Output of a DFT surrogate for materials that may not exist (not first-principles results).

When Zn3Cd11Hg3S17 in P21/c is calculated with ML-r2SCAN+rVV10, the predicted band gap is 1.30 eV.

We ran ML-DFT (r2SCAN) on ScTi3N4 in I4/mmm and found that its predicted band gap is 0.00 eV.

We ran ML-DFT (r2SCAN) on BiNa₂InO₄ in No. 121 and found that its predicted band gap is 2.49 eV.

We ran ML-r2SCAN+rVV10 on ScCa₂PS₆ in No. 186 and found that its predicted band gap is 1.51 eV.